Output of a DFT surrogate (not calculations).

- CaLaGaWO6 (P1): ML-r²SCAN+U universal anisotropy index 0.31